Approximate values from a learned model for real and hypothetical materials.

ML-r2SCAN gives Pd2Ag4Au5 [P-43m] an absorption of a small sphere in water (700 to 1350 nm) of 4.53 μm²/μm³.
ML-r2SCAN predicts that TlCuTiS3 [P63mc] has a volume of 20.4 Å³/atom.
ML-r2SCAN+rVV10 gives AuCAs [P63mc] a magnetic moment of 0.000 μB/atom.
ML-r2SCAN predicts that La2Pt3Ga4V [P-4m2] has a reflectance (650 nm) of 57.4 %.
ML-r2SCAN predicts that Sc2AuSi [Amm2] has an interband ε2 (1.5 eV) of 21.1.
ML-r2SCAN predicts that Y4Al7GaCu6Bi2 [P-4m2] has a unscreened plasma energy of free electrons of 4.13 eV.
ML-r2SCAN predicts that BaPtNi [P213] has a hydrostatic bulk modulus of 77 GPa.
ML-r2SCAN+rVV10 predicts that ScTaV2B8 [P4/mmm] has a resistivity times mean free path of 14.5 ×10⁻¹⁶ Ω m².
ML-r2SCAN gives Ta4CoSi [P4/nbm] a size of the spin polarisation at Fermi level of 1.5 %.
ML-r2SCAN+rVV10 predicts that WO3(−101) (monoclinic tungsten trioxide structure) covered by Ni(001) (remark: this method failed a lab check) has a work of adhesion (at most twice the metal's surface energy) of 1.08 J/m².
ML-r2SCAN predicts that PuPt8 [I4/mmm] has a size of the spin polarisation at Fermi level of 2.4 %.
ML-r2SCAN predicts that Zr12MoW3N24 [P41212] (at 300 K) has a frequency below which heat is carried (50%) of 59.6 cm-1.